Machine-learning estimates, not calculations

Calculations on a nearest-neighbor pair of zirconium in place of one aluminum atom and carbon in place of one oxygen atom in θ-Al2O3 with surrogate HSE06 yield a pair binding energy for a Fermi level at the valence band's top of -1.94 eV.
With estimated HSE06, we obtain for a Hf_Ga substitution paired with an O atom occupying an As site in zinc-blende GaAs an energy released by the reaction Hf_Ga(+1) + O_As(+1) → Hf_Ga–O_As(+2) of 0.1 eV.
Calculations on Al on Cd's site next to interstitial O in zinc-blende CdTe (F-43m) with ML-estimated HSE06 yield a binding energy (positive if they attract) (Fermi level at the valence band's top) of 0.29 eV.
Calculations on Fe at a site normally held by Ga paired with K at an interstitial site at nearest-neighbour distance in wurtzite GaN (P63mc) with ML-estimated HSE06 yield a binding energy at E_F = the conduction band's bottom of 0.8 eV.
Calculations on Lu substituting for Ge directly beside As at a site normally held by Ge in tetragonal GeO2 with ML-estimated HSE06 yield a complex binding energy for total charge +1 of 0.38 eV.
With ML-HSE06, we obtain for a complex of Ga at a Ge site and a Pt_Ge substitution in diamond-cubic Ge (Fd-3m) a binding energy (positive if they attract) (Ga_Ge(-1) + Pt_Ge(+1) → Ga_Ge–Pt_Ge(0)) of 0.51 eV.
Calculations on Nb on Zr's site next to Nb on Zr's site in baddeleyite (ZrO2) with ML-HSE06 yield a complex binding energy with E_F at mid-gap of -0.08 eV.
Calculations on the 1NN complex of a single Na atom replacing Ga with a single Na atom replacing Ga in InGaZnO4 (P2/m) (an ordered alloy) with estimated HSE06 yield a binding energy (Fermi level at the valence band's top) of 1.14 eV.
Calculations on the Ba_W-Te_S pair in 2H-WS2 with ML-predicted HSE06 yield a binding energy of the neutral pair of 0.54 eV.
Calculations on O on the N sublattice directly beside substitutional Cl on the O site in sinoite (Si2N2O) with ML-predicted HSE06 yield a reaction energy gain for Cl_O(-1) + O_N(-1) → Cl_O–O_N(-2) of 0.42 eV.
Calculations on P on O's site next to interstitial F in β-Ga2O3 (C2/m) with ML-HSE06 yield a binding energy (positive if they attract) (Fermi level at mid-gap) of 1.58 eV.
Calculations on a nearest-neighbor pair of substitutional Sn on the Hf sublattice and a Sc_Hf substitution in hafnon, HfSiO4 with estimated HSE06 yield a binding energy of the pair in charge state 0 of 0.04 eV.
With estimated HSE06, we obtain for the Ti_Cu-Zr_Cu pair in cuprite Cu2O a binding energy for E_F pinned at the conduction band's bottom of 0.6 eV.
With estimated HSE06, we obtain for one B atom in place of a host Ge atom directly beside an extra Na atom between lattice sites in zinc-blende SiGe (an ordered alloy) a binding energy when E_F lies at the valence band's top of 0.29 eV.
Calculations on the nearest-neighbour configuration of Li substituting for B and one O atom in place of a host N atom in hexagonal BN with estimated HSE06 yield a neutral-state association energy of 6.54 eV.
Calculations on one N atom in place of a host O atom and the Ti-on-In substitution side by side in bixbyite In2O3 with ML-estimated HSE06 yield a neutral-state association energy of 1.24 eV.